* PbZrxSn1−xO3 (x = 0.25)/SrSnO3 heterojunction on a (001) SrSn0.5Ti0.5O3 substrate: an ML model of a dielectric-dependent hybrid + spin-orbit coupling (remark: this method failed a lab check) ΔE_c (SrSnO3 relative to PbZr0.25Sn0.75O3) -0.24 eV
* Sr2MgHfSe5 (Cmc2_1), (100) surface plane, from the bulk band edges: ML-r2SCAN+rVV10 VBM depth below vacuum 5.28 eV